- wurtz-stannite CdAg2GeS4, Na_Cd, in the growth that favours it most: ML-r²SCAN with HSE06 band edges (remark: further charges may be stable) defect formation energy with EF halfway between the VBM and CBM 0.20 eV
- tetragonal Sc21Zr3Sm3Se12O in P-4m2: ML-GGA-PBEsol shear modulus 49 GPa
- rhombohedral Ga2CaSe2S2 in R-3m, temperature: 300: ML-r²SCAN+rVV10 isotropic average of the lattice thermal conductivity tensor at 300 K without isotopic disorder (phonon Boltzmann equation, r2SCAN meta-GGA) 11.4 W m⁻¹ K⁻¹
- CaFeCoP2 in I-4m2: ML-r²SCAN predicted bandgap energy 0.00 eV
- hexagonal Y3Ir2In intermetallic in P-6m2: ML-r²SCAN formation enthalpy -0.78 eV atom⁻¹
- Rb4RuO5 in C2: ML-r²SCAN optical dielectric constant 3.27
- TlSn2Cl5 in I4/mcm, (001) surface, from the bulk band edges: ML-r²SCAN+rVV10 ionisation energy 6.09 eV
- Fm-3m Au(111) on I-43d Bi4Ge3O12(100): ML-r²SCAN+rVV10 (remark: this method failed a lab check) interfacial work of separation 0.65 J/m2
- tetragonal scandium sulfide (Sc3S) in P42/n: ML-r²SCAN shear modulus 46.7 GPa
- rhombohedral ordered Ta0.5Nb0.5C in R-3m: ML-r²SCAN, quasi-harmonic to first order r2SCAN-calculated average linear thermal expansivity at T = 300 K 6.3 10⁻⁶/K
- trigonal cesium magnesium hafnium sulfide (Cs2MgHfS4) in P-31c, hafnium diffusing interstitially, ion charge: 1, path: the easiest: ML-HSE06 on a learned potential's paths activation barrier for hopping 1.38 eV
- monoclinic Cu2V4Y2Si3O16 in C2/m: ML-r²SCAN+U shear modulus 74 GPa
- In4SnS4 in Pa-3: ML-r²SCAN+rVV10 predicted bandgap energy 1.74 eV
- orthorhombic CuIrPt6Rh12 intermetallic in Imm2: ML-r²SCAN intrinsic resistivity at 300 K 20.9 μΩ cm
- Ibam SiS2(110) on Pnnm OsP2(010): ML-r²SCAN+rVV10 with HSE06 band edges valence-band offset (film minus the substrate) -1.16 eV
- rhombohedral ZrSi2N4 in R-3: ML-r²SCAN shear modulus 73 GPa
- Ni (001) on top of BaO-ended BaTiO3 (001): ML-r²SCAN+rVV10 (remark: this method failed a lab check) interfacial work of separation 0.91 J/m2
- rhombohedral Os3Al3MnTi6Ho2 in R-3m: ML-r²SCAN shear modulus 69 GPa
- monoclinic rubidium cerium scandium sulfide (Rb2CeSc2S6) in C2/m: ML-r²SCAN+rVV10 hole effective mass 1.37 m0
- orthorhombic cesium gold titanium telluride (Cs2Au2TiTe4) in C222: ML-r²SCAN+rVV10 formation enthalpy -0.83 eV atom⁻¹
- tetragonal calcium scandium germanide (CaScGe) in P4/nmm, (001)-oriented surface: ML-RPBE RPBE adsorption energy of CO -0.78 eV
- orthorhombic Ca3Sr3As2C2O7 in Cmcm: ML-r²SCAN predicted bandgap energy 2.24 eV
- monoclinic nickel yttrium sulfide (NiY2S4) in C2/m, (20-1)-oriented surface, from the bulk band edges: ML-r²SCAN ionisation energy 5.75 eV
- Ag(001) on K-ended KMgF3(001) (cubic perovskite structure): ML-r²SCAN+rVV10 with HSE06 band edges n-type Schottky barrier height 5.30 eV